Surrogate-model predictions

With surrogate r²SCAN+rVV10, we obtain for R-3m RbTbSe2(0001) on Fm-3m Na2Se(111) a work of separation of 0.46 J/m^2.

Calculations on PrH₂(110) covered by bcc W(110) with surrogate r²SCAN+rVV10 yield a work of separation of 2.59 J/m^2.

With surrogate r²SCAN+rVV10, we obtain for Ti₂C(110) covered by Pd(110) a work of separation of 5.65 J/m^2.

Calculations on tetragonal BaTiO₃(210) covered by YPd₃(110) with surrogate r²SCAN+rVV10 (remark: this method failed a lab check: work of separation) yield a work of separation of 1.78 J/m^2.

With surrogate r²SCAN+rVV10, we obtain for trigonal SiO₂(101̄0) covered by V₃S(101) (remark: this method failed a lab check: work of separation) a work of separation of 2.89 J/m^2.

Calculations on cubic CdS(100) covered by AgLaOS(001) with surrogate r²SCAN+rVV10 yield a work of separation of 1.41 J/m^2.

Calculations on Ni(001) on top of BaWO₄(101) with surrogate r²SCAN+rVV10 (remark: this method failed a lab check: a work of adhesion's change between two substrates) yield a work of separation of 0.85 J/m^2.

Calculations on LuMg(100) covered by Ir(100) with surrogate r²SCAN+rVV10 yield a work of separation of 5.37 J/m^2.

With surrogate r²SCAN+rVV10, we obtain for ZnO(112̄0) covered by BaCO₃(101) a work of separation of 0.72 J/m^2.

With surrogate r²SCAN+rVV10, we obtain for Li₂CN₂(101) covered by Pd₂Si(112̄1) (remark: this method failed a lab check: work of separation) a work of separation of 0.85 J/m^2.

Calculations on CdSnAs₂(110) covered by YAg(111) with surrogate r²SCAN+rVV10 (remark: this method failed a lab check: work of separation) yield a work of separation of 2.63 J/m^2.

Calculations on PbZrO₃(001) covered by CrB(010) with surrogate r²SCAN+rVV10 (remark: this method failed a lab check: work of separation) yield a work of separation of 3.67 J/m^2.

With surrogate r²SCAN+rVV10, we obtain for InGaZnO₄(112̄0) covered by BaMg₂P₂(0001) a work of separation of 1.9 J/m^2.

With surrogate r²SCAN+rVV10, we obtain for NbGa₃(001) covered by SrNbO₃(010) a work of separation of 2 J/m^2.

Calculations on PbCl₂(001) covered by BaAgP(101̄2) with surrogate r²SCAN+rVV10 yield a work of separation of 0.72 J/m^2.

Calculations on V₂MoO₈(010) covered by cubic CdS(111)A with surrogate r²SCAN+rVV10 yield a work of separation of 0.54 J/m^2.

With surrogate r²SCAN+rVV10, we obtain for RuAl(110) on top of K-terminated KMgF₃(001) (remark: this method failed a lab check: a work of adhesion's change between two substrates) a work of separation of 0.25 J/m^2.

With surrogate r²SCAN+rVV10, we obtain for Nb₃B₂(110) covered by ThIr₅(112̄1) a work of separation of 5.31 J/m^2.

With surrogate r²SCAN+rVV10, we obtain for AlTaO₄(010) covered by NdS(100) (remark: this method failed a lab check: work of separation) a work of separation of 1.09 J/m^2.

With surrogate r²SCAN+rVV10, we obtain for Ti₃AlC(100) covered by Y₂BiO₂(001) a work of separation of 2.32 J/m^2.

With surrogate r²SCAN+rVV10, we obtain for WC(101̄1) covered by La₂BiO₂(103) a work of separation of 1.89 J/m^2.

Calculations on P63/mcm Zr5Si3(0001) on P6/mmm TaB2(0001) with surrogate r²SCAN+rVV10 yield a work of separation of 4.5 J/m^2.

Calculations on rhombohedral MoS₂(0001) covered by NbGa₃(112) with surrogate r²SCAN+rVV10 (remark: this method failed a lab check: work of separation) yield a work of separation of 0.6 J/m^2.

With surrogate r²SCAN+rVV10, we obtain for Nb₂B₃(010) covered by HfRu(110) a work of separation of 4.45 J/m^2.

Calculations on AlInN₂(100) [wurtzite (11-20)] covered by Ni₂B(101) with surrogate r²SCAN+rVV10 (remark: this method failed a lab check: work of separation) yield a work of separation of 2.21 J/m^2.

With surrogate r²SCAN+rVV10, we obtain for Sr₃Ti₂O₇(001) covered by SnSe₂(0001) a work of separation of 0.41 J/m^2.

With surrogate r²SCAN+rVV10, we obtain for Cu₂MgSiSe₄(010) covered by Cu₃Ge(001) (remark: this method failed a lab check: work of separation) a work of separation of 0.87 J/m^2.

With surrogate r²SCAN+rVV10, we obtain for Nb₃Sn(110) covered by Pd(110) a work of separation of 5.6 J/m^2.

Calculations on FePt(001) covered by NdHg(111) with surrogate r²SCAN+rVV10 yield a work of separation of 3.33 J/m^2.

Calculations on Mn₂Au(001) covered by Hf₂Ge(211) with surrogate r²SCAN+rVV10 yield a work of separation of 3.18 J/m^2.

With surrogate r²SCAN+rVV10, we obtain for PbSe(100) covered by ZnIn₂Te₄(001) a work of separation of 0.64 J/m^2.

Calculations on Pb(111) on top of C54-type TiSi₂(010) with surrogate r²SCAN+rVV10 (remark: this method has passed no lab check, and failed one on pairs that react) yield a work of separation of 1.26 J/m^2.